BiGaO3/La0.5Bi0.5AlO3 on LSAT(001) / an ML model of a dielectric-dependent hybrid + spin-orbit coupling (remark: this method failed a lab check) / electron barrier from the first layer into the second 0.21 eV